To the reader: each result here is what a machine-learned model estimates the named functional would give, not a calculation or measurement. Some random noise has been added.

Using ML-estimated HSE, we find that the interstitial detachment energy (cost of moving the added interstitial far from the cluster, all species neutral) for the manganese interstitial attached to a complex of one vacancy and four Te on adjoining lattice sites in diamond cubic Si (Fd-3m) is 0.3 eV.
If you need the binding energy (neutral defects, positive if bound) for a Mn interstitial paired with a vanadium interstitial in wurtzite GaN, ML-estimated HSE gives about 2.0 eV.
For a system consisting of the vacancy–W complex (VO–WSn) in rutile O₂Sn, the ML-estimated HSE complex binding energy (neutral pair from neutral constituents, > 0 is attractive) is about 0.6 eV.
In the case of the copper(111)/hafnium silicate (100) interface with a sheet density of 1.3e15 boron atoms per cm² (remark: not checked against measurements), the relaxed adhesion energy (work per area to split the interface, minimized over which surface keeps the impurity) from ML-estimated r²SCAN is about 0.5 J/m2.
System: the iridium(001)-on-vanadium nitride (110) interface carrying sulfur at 7.7 atoms per nm² (remark: this method has passed no lab check, and failed one on pairs that react); functional: ML-estimated r2SCAN+rVV10; relaxed separation work (lower of the values for leaving the impurity on the film or on the substrate): about 1.9 J/m2.
